Learned estimates of DFT results.

Cadmium-site gallium in Cd1 Se1 (F-43m) was studied in ML-HSE (remark: further charges may be stable), where its charge-state transition level (+/0) referenced to the VBM equals 1.51 eV.